Estimates, from a fitted model

Columns: ML-estimated volume per atom [Å³]; ML-estimated heat of formation [eV per atom]
Tb2Zn2Cu5 (R-3m): 16.41, -0.29
Ge2MnPb2S6O: 23.0, -0.72
CuSbPdSe3: 22.5, -0.31
Er6Be6Ge3Ir2O25: 10.89, -2.84
VH8C4NOCl4: 13.10, -0.52
rhodium monohydride: 8.08, 0.03
Ge4NbTbYb6: 24.0, -0.76
Ba9Zn4Mn2O14: 17.20, -2.54
Tm3GaS6: 22.1, -1.97
Ce5O2Cl9: 24.5, -3.00
Pr7H5ReI2O2: 20.6, -1.43
Tb6Nd2B2Mo2O21: 12.87, -3.33
RbCa0.98Lu0.02Br1.8I1.2: 38.0, -2.10
Mn2BMo: 10.85, -0.31
Tl2MnF5: 17.84, -2.30
DyGeAs2: 21.8, -0.78
rubidium magnesium hydride (Pm-3m): 14.21, -0.35
NbFe14H18O2F4: 8.16, -0.55
LaAl3Pb2O8: 15.28, -2.80
Mn0.2375Hg0.7125Ba2CuO4.007: 17.49, -1.98
La6Mo10O39: 15.53, -2.58
Si4ZnH4O6 (C2/c): 12.64, -1.90
SrAsS2F: 21.9, -1.81
BaH4C4SO4: 11.71, -0.96
Pd0.9Mg0.1Fe2B2: 9.87, -0.25
K2CrS2O6: 15.24, -1.89
Eu8O0.7C3.3I9N7 (P3m1): 26.5, -1.43
Ba4Mn3Ge20: 22.3, -0.31
YSi4Ru4: 14.91, -0.75
AuCr2BF12 (P21/c): 13.27, -2.40
CsSbCl3 (I4/mmm): 34.2, -1.46
LaV3S2O15: 13.34, -2.24